compound & space group & method & result \\
\hline
BaMg2Th2O7 & C2/c & ML-r2SCAN meta-GGA & integrated molar absorption coefficient of the strongest IR band 1354 km/mol \\
monoclinic HoErAg2W4O16 & C2/m, No. 12 & ML-r2SCAN meta-GGA & optical refractive index 2.2 \\